{"compound": "Rh5Cu2Mn", "space_group": "R-3", "method": "ML-r2SCAN", "bulk resistivity at room temperature [uOhm cm]": 41}
{"compound": "BaH2(100)/MgTe2O5(001) stack", "method": "ML-r²SCAN+rVV10 with HSE06 band edges", "barrier height for holes going from BaH2 to MgTe2O5 [eV]": 0.0}
{"compound": "TiP on Si(111)", "method": "ML-r2SCAN", "interfacial energy [J m-2]": 1.4}
{"compound": "FeTlSe2", "space_group": "P212121", "system": "(001)-oriented surface, from the bulk band edges", "method": "ML-HSE06", "ionization potential [eV]": 5.7}